Learned estimates of DFT results for materials that may not exist:

When C10H9ClS5 in P-1 is calculated with ML-HSE06, the estimated E_gap is 2.3 eV.

We ran ML-r²SCAN+rVV10 on the (001) surface plane of Ge2Se3 in Pnma and found that its ionization potential is 5.1 eV.

We ran ML-HSE06 on Al2Sb3 in P-3m1 and found that its estimated E_gap is 0.0 eV.

When AlBe2LiS4 in Pmn21 is calculated with ML-r²SCAN and r²SCAN+rVV10, the εs is 7.

We ran ML-HSE06 on interstitial B in BaB2Se4 in Cccm (remark: further charges may be stable) and found that its transition level ε(−/0) measured from the VBM is 2.1 eV.

When Ga(010) on Mo2B(101) (CuAl2 structure) is calculated with ML-r²SCAN+rVV10 (remark: this method failed a lab check), the work of separation (WoS) is 3.4 J/m².

We ran ML-r²SCAN on Hf0.7Zr0.2Y0.1O1.21N0.49 glass (remark: a learned potential made the glass) and found that its total dielectric constant (electronic + ionic) is 24.

We ran ML-r²SCAN+rVV10 on the (311) surface plane of ZnPtHfSc in F-43m and found that its surface energy per unit area is 1.8 J/m².

When In21Sb4Se75 glass (at.%) is calculated with ML-r²SCAN+rVV10 (remark: a learned potential made the glass), the formation energy per atom is -0.3 eV per atom.

We ran ML-r²SCAN with HSE06 band edges on a Si vacancy (VSi) in Sr3SiO5 in P4/ncc (remark: further charges may be stable) and found that its transition level ε(0/+) measured from the VBM is 1.2 eV.

We ran ML-r²SCAN on Ru14CoMn in P4/mmm and found that its unscreened plasma frequency is 4.9 eV.

We ran ML-r²SCAN+rVV10 on FeCo(110) grown on Ru(0001) (remark: this method failed a lab check) and found that its work of interfacial separation is 5.4 J/m².